Rough figures, taken from calculations and perturbed at random.

The binding energy (positive if they attract) (between neutral defects) that approximate HSE06 hybrid DFT assigns to the complex formed by a substitutional Be impurity at the In site and a substitutional Mg impurity at the In site in indium phosphide is 0.22 eV.
When the complex formed by a substitutional Mg impurity at the Si site and a substitutional Zr impurity at the Si site in alpha-quartz silica (P3221) (remark: Mg_Si–Zr_Si(0) has rearranged away from the named sites; the host may rearrange around Mg_Si–Zr_Si(0); the host may rearrange around Mg_Si(0)) is treated with approximate HSE06 hybrid DFT, the binding energy (positive if they attract) (between neutral defects) is about 1.7 eV.
For the binding energy (positive if they attract) (between neutral defects) for the complex formed by a substitutional N impurity at the O site and a H interstitial defect in bixbyite indium oxide, the approximate HSE06 hybrid DFT value is about 1.6 eV.
For the complex formed by a substitutional P impurity at the Ge site and a substitutional P impurity at the Ge site in hexagonal germanium dioxide (remark: the host may rearrange around P_Ge–P_Ge(0)), approximate HSE06 hybrid DFT gives the binding energy (positive if they attract) (between neutral defects) as 1.38 eV.
For the complex formed by a substitutional Cl impurity at the O site and a substitutional Ge impurity at the Ga site in β-gallium oxide, we find the approximate HSE06 hybrid DFT binding energy (positive if they attract) (between neutral defects) to be -0.07 eV.
If approximate HSE06 hybrid DFT is used for the complex formed by a H interstitial defect and a H interstitial defect in CuAu-type In0.5Ga0.5As (atomically ordered alloy), the resulting binding energy (positive if they attract) (between neutral defects) is about 1.68 eV.
Property: binding energy (positive if they attract) (between neutral defects); system: the complex formed by a substitutional Hf impurity at the Al site and a native O interstitial in α-alumina (R-3c); approximate HSE06 hybrid DFT value: 3.7 eV.
We report the approximate HSE06 hybrid DFT binding energy (positive if they attract) (between neutral defects) for the complex formed by a substitutional As impurity at the Si site and a substitutional Ga impurity at the Si site in α-quartz silica as 4.68 eV.
At the approximate HSE06 hybrid DFT level, the binding energy (positive if they attract) (between neutral defects) for the complex formed by a substitutional S impurity at the O site and a substitutional Zn impurity at the Ga site in beta-gallium oxide is about 1.02 eV.
